Surrogate-model predictions

Task: estimate the estimated DFT-HSE06 result for an oxygen–tin defect pair (O_i–Sn_Al) in sapphire (aluminum(III) oxide) (remark: shallow levels aren't counted).
Answer: (+1/-1) thermodynamic transition level below the conduction band edge 4.52 eV

Q: What does ML-predicted DFT-r2SCAN give for boron diffusing interstitially in wurtzite zinc monoxide (P63mc) (charge state -1)?
A: The migration barrier is 1.3 eV.